Ir2HfSn in P63/mmc; ML-r2SCAN; imaginary part of the dielectric function at 633 nm: 15.4
Ag$_{18}$Ga$_{3}$PdPt$_{2}$ in P4/mmm; ML-r2SCAN; imaginary part of the dielectric function at 633 nm: 9.0
Ba5Ta2Zn3Co3Cu2 in P213; ML-r2SCAN; imaginary part of the dielectric function at 633 nm: 18.8
Ta$_{3}$TiW$_{4}$ in Immm; ML-r2SCAN; imaginary part of the dielectric function at 633 nm: 18.3
CrPt$_{2}$Zn in Fm$\bar{3}$m; ML-r2SCAN; imaginary part of the dielectric function at 633 nm: 20.5
Nb$_{12}$Sn in P2$_{1}$; ML-r2SCAN; imaginary part of the dielectric function at 633 nm: 26.3
Zr4Ni2Ga5 in P2/m; ML-r2SCAN; imaginary part of the dielectric function at 633 nm: 22.1
DyIr3Al2 in P6/mmm; ML-r2SCAN; imaginary part of the dielectric function at 633 nm: 16.2